Machine-learning estimates, not calculations

At the ML-HSE06 level, the nearest-neighbour configuration of a single O atom replacing C and the Fe_C substitutional defect in 4H-SiC shows a E_B (neutral) of 2.08 eV.